formula & symmetry & method & remark & predicted volume deformation potential of the minimum direct band gap [eV] \\
\hline
C10H12N2O3S & P-1 & ML-r2SCAN+rVV10 & - & 1.04 \\
BiSiFeO6 & P312 & ML-r²SCAN & - & -4.02 \\
Mg4MnSe5 & R3m & ML-r²SCAN & - & -3.23 \\
Y2CrN4 & Pnma & ML-r²SCAN & - & -0.30 \\
HfSeS & R-3m & ML-r2SCAN+rVV10 & - & 1.98 \\
MgW6O12 & R-3 & ML-r²SCAN & - & 0.43 \\
C6H8O4Zn & P-1 & ML-r²SCAN & - & 0.20 \\
Ba3SrAl6AsS15 & Pmmm & ML-r²SCAN & - & 0.25 \\
Ca4Al6WO16 & I-43m & ML-r²SCAN & - & -2.83 \\
AgTiScO4 & Imma & ML-r²SCAN & - & 1.32 \\
SrZr(PO4)2 & C2/m & ML-r²SCAN & - & -0.92 \\
Li4GeO4 & P-1 & ML-r²SCAN & - & -3.72 \\
InFeRu2O8 & P1 & ML-r²SCAN & - & 1.22 \\
C16H12Cl2OS & P21 & ML-r2SCAN+rVV10 & - & 1.10 \\
GeI2 & P21/c & ML-r2SCAN+rVV10 & - & 1.31 \\
ScTe2H6 & P-1 & ML-r2SCAN+rVV10 & - & 1.01 \\
SrCaSi14Ge3 & Pnma & ML-r²SCAN & - & 1.94 \\
AlSiPSe & P3m1 & ML-r2SCAN+rVV10 & - & 3.05 \\
Gd2HfO5 & Cmcm & ML-r²SCAN & - & -1.36 \\
BaSr2As3P3 & C2 & ML-r²SCAN & - & 0.87 \\
BaHoLuTe4 & P-1 & ML-r2SCAN+rVV10 & 4f levels left out & 3.14 \\
CsHo2Ag3Se5 & Cmcm & ML-r2SCAN+rVV10 & 4f levels left out & -0.80 \\
CaZr(BO3)2 & R-3 & ML-r²SCAN & - & -2.13 \\
BaCaSi & P4/nmm & ML-r²SCAN & - & 2.52 \\